Estimates, from a fitted model

The ML-estimated electron effective mass of Cl₁₂IKReTe₂ is roughly 6.3 m₀.